Estimates, from a fitted model

Columns: ML-estimated bandgap [eV]; ML-estimated bulk modulus [GPa]
Tc0.9Mo0.1O2: 0.60 215
Ti0.77Rh0.25S2: 0.51 50
V2FeBiO8: 1.64 88
CrAgPbSe3: 0.52 53
TlSbOS (space group R-3m, no. 166): 1.82 24.8
Cu1.8Zn0.2O: 2.08 113
ZrTe0.64Se1.36: 0.55 35.4
Sr3Sc2Si3O12: 5.96 136
CuIn0.05Al0.95Te2: 2.06 53
Cu3NbS3.43Se0.57: 2.45 44.8
LiGa0.7In0.3Te2: 1.82 30.0
BeTa0.05V1.95O6 (space group C2/m): 2.32 39.8
P0.9958Se0.0042: 0.53 24.7
P1.82As0.18O3: 5.09 17.1
EuInO3 (space group P-3m1): 3.06 163
SrZr0.02Ti0.98O3 (space group Pm-3m, no. 221): 3.21 171
Ca0.97Cd0.03Mn3V4O12: 0.95 198
N0.95Li0.05PCuO4: 2.72 37.5
CaYb2ZnO5: 3.89 133
Be0.2Zn0.8Se: 3.11 71
CsSbP2S6: 2.85 17.3
Ag2HgZrS3.2Hf0.8: 1.17 78
Ga2Fe(PO4)3: 3.21 70
Pm1.92Tl0.08O3: 4.73 140
Sr3Rh0.1CoPt0.9O6: 1.99 131
EuAl2S4 (europium thioaluminate): 2.98 43.2
ZnGa2Te0.66Se0.34S3: 2.89 48.9
Cs2Zn3Te4: 2.71 21.7
Y0.8Dy0.2PdBi: 0.05 91
Ni0.9Mn0.1S2: 0.60 84
Rb4SiO0.08Se3.92: 2.77 16.2
CaPdSO: 1.29 72